A fitted model's guesses (not simulated directly):

formula & space group & system & method & change in net magnetic moment per vacancy [μ_B] \\
\hline
Ge24Nb2O53 & C2 & neutral O vacancy & ML-r2SCAN+U & 0.000 \\
PtPS & Pca2_1 & neutral S vacancy & ML-r2SCAN & -0.002 \\
Au4S5O17 & P-1 & neutral O vacancy & ML-r2SCAN & -0.006 \\
AgAlSSe & I2_12_12_1 & neutral S vacancy & ML-r2SCAN+rVV10 & 0.002 \\